Crystal, Functional, Remark, Threshold shift [V]
amorphous SiO2/HfO2 stack with an oxide layer whose cations are 75% ytterbium and 25% cerium, ML-r2SCAN, a learned potential made the glass; this method failed a lab check; the HfO2 is largely crystalline, -0.298
"a-SiO2/(Al,Na)O_x/a-HfO2 (interlayer with Al:Na = 50:50 and 10.9×10¹⁴ cations cm⁻²)", ML-r2SCAN, a learned potential made the glass; this method failed a lab check; the HfO2 is largely crystalline, -0.846
amorphous SiO2/HfO2 stack with an oxide layer whose cations are 75% silver and 25% holmium, ML-r2SCAN, a learned potential made the glass; this method failed a lab check; the HfO2 is largely crystalline, -0.878
amorphous SiO2/HfO2 stack with an oxide layer whose cations are 75% scandium and 25% indium, ML-r2SCAN, a learned potential made the glass; this method failed a lab check; the HfO2 is largely crystalline, -0.115
amorphous SiO2/HfO2 with an oxide layer of 75% Dy and 25% In, ML-r2SCAN, a learned potential made the glass; this method failed a lab check; the HfO2 is largely crystalline, -0.316
amorphous SiO2/HfO2 stack with an oxide layer whose cations are 50% scandium and 50% yttrium, ML-r2SCAN, a learned potential made the glass; this method failed a lab check; the HfO2 is largely crystalline, -0.261
amorphous SiO2/HfO2 stack with an oxide layer whose cations are 50% gallium and 50% holmium, ML-r2SCAN, a learned potential made the glass; this method failed a lab check; the HfO2 is largely crystalline, -0.146
a-SiO2/a-HfO2 interface with AcO_x interlayer, ML-r2SCAN, a learned potential made the glass; this method failed a lab check; the HfO2 is largely crystalline, -0.599
amorphous SiO2/HfO2 stack with an oxide layer whose cations are 75% neodymium and 25% europium, ML-r2SCAN, a learned potential made the glass; this method failed a lab check; the HfO2 is largely crystalline, -0.544
amorphous SiO2/HfO2 stack with an oxide layer whose cations are 75% boron and 25% beryllium, ML-r2SCAN, a learned potential made the glass; this method failed a lab check; the HfO2 is largely crystalline, -0.054
amorphous SiO2/HfO2 with an oxide layer of 50% Sr and 50% Tm, ML-r2SCAN, a learned potential made the glass; this method failed a lab check; the HfO2 is largely crystalline, -0.756
"amorphous SiO2/HfO2 with an oxide layer of 50% Ag and 50% Zr, at 10.9×10¹⁴ cations/cm²", ML-r2SCAN, a learned potential made the glass; this method failed a lab check; the HfO2 is largely crystalline, -0.677
amorphous SiO2/HfO2 stack with an oxide layer whose cations are 75% praseodymium and 25% samarium, ML-r2SCAN, a learned potential made the glass; this method failed a lab check; the HfO2 is largely crystalline, -0.589
"amorphous SiO2/HfO2 with an oxide layer of W, at 10.9×10¹⁴ cations/cm²", ML-r2SCAN, a learned potential made the glass; this method failed a lab check; the HfO2 is largely crystalline, -0.222
amorphous SiO2/HfO2 with an oxide layer of 75% Ce and 25% Sc, ML-r2SCAN, a learned potential made the glass; this method failed a lab check; the HfO2 is largely crystalline, -0.438
amorphous SiO2/HfO2 stack with an oxide layer whose cations are 75% germanium and 25% molybdenum, ML-r2SCAN, a learned potential made the glass; this method failed a lab check; the HfO2 is largely crystalline, -0.145